Machine-learning estimates, not calculations

| Formula | Functional | Remark | Work of separation [J m-2] |
|---|---|---|---|
| Pca21 CoAsS(010) on P21/m ZrSe3(001) | ML-predicted r²SCAN+rVV10 | - | 0.28 |
| Fm-3m NaF(100) on F-43m LuNiSb(100) | ML-predicted r²SCAN+rVV10 | - | 0.54 |
| hexagonal Ta2AlC(0001) deposited on half-Heusler ThNiSn(110) | ML-predicted r²SCAN+rVV10 | this method failed a lab check: work of separation | 3.4 |
| L21 Co2FeAl(111) deposited on monoclinic Nb2Se(001) | ML-predicted r²SCAN+rVV10 | - | 2.32 |
| orthorhombic ZrSi(010) deposited on triclinic Nb2Se9(010) | ML-predicted r²SCAN+rVV10 | this method failed a lab check: work of separation | 1.19 |
| C15 HfMo2(110) deposited on orthorhombic CaCl2(110) | ML-predicted r²SCAN+rVV10 | this method failed a lab check: work of separation | 0.8 |
| Heusler Co2FeSi(111) deposited on trigonal La2O2Se(0001) | ML-predicted r²SCAN+rVV10 | this method failed a lab check: work of separation | 2.39 |
| L12 Ni3Si(111) deposited on rhombohedral Sb2Te3(0001) | ML-predicted r²SCAN+rVV10 | this method failed a lab check: work of separation | 1.34 |
| hexagonal YGa2(0001) deposited on cubic ScPt3(111) | ML-predicted r²SCAN+rVV10 | - | 3.43 |
| tetragonal TaO2(110) deposited on rhombohedral Sb2Te3(0001) | ML-predicted r²SCAN+rVV10 | this method failed a lab check: work of separation | 0.6 |
| hexagonal TaSi2(10-11) deposited on monoclinic ZnWO4(010) | ML-predicted r²SCAN+rVV10 | this method failed a lab check: work of separation | 1.12 |
| rhombohedral Y2C(10-14) deposited on hexagonal Hf(0001) | ML-predicted r²SCAN+rVV10 | - | 2.38 |
| orthorhombic SrRuO3(010) deposited on rhombohedral BiI3(01-12) | ML-predicted r²SCAN+rVV10 | this method failed a lab check: work of separation | 0.95 |
| Be(0001)/rock salt-structured MgO(110) stack | ML-predicted r²SCAN+rVV10 | this method failed a lab check: a work of adhesion's change between two substrates | 1.79 |
| I4/mmm Rb2CaH4(001) on P63/mmc Na3As(0001) | ML-predicted r²SCAN+rVV10 | - | 0.37 |
| Pa-3 PdSb2(100) on P63/mmc CuS(0001) | ML-predicted r²SCAN+rVV10 | - | 0.97 |